| crystal | symmetry | system | theory | remark | result |
|---|---|---|---|---|---|
| Ba(OH)Cl | Pnma | H vacancy | ML-r²SCAN with HSE06 band edges | further charges may be stable | (0/−) CTL above the VBM 2.41 eV |
| BaCuZnSi2 | I-4m2 | - | ML-r2SCAN | - | bare plasma frequency ω_pl 4.66 eV |
| Ba7Na7Tb7IrSBr43 | P21/m | - | ML-r²SCAN+rVV10 | - | hole effective mass 12.8 m0 |
| NbTiRh4Zn2 | P4/mmm | (112) surface | ML-r2SCAN | - | electron work function 4.62 eV |
| CdSiN2 | Pna21 | Cd diffusion via vacancies, ion charge: 2, path: the easiest | ML-r²SCAN on a learned potential's paths | - | migration energy 0.72 eV |
| Hf2Si/GaN(000-1) Schottky contact | - | - | ML-r²SCAN with HSE06 band edges | this method failed a lab check | n-type Schottky barrier 0.79 eV |
| H3Ca2SbS6 | C2 | - | ML-PBE0 | without LO-TO splitting | ω_max(Γ) 2450 cm⁻¹ |
| ordered AsTe0.5Se2.5 | Cmcm | - | ML-r2SCAN | - | formation energy 0.06 eV per atom |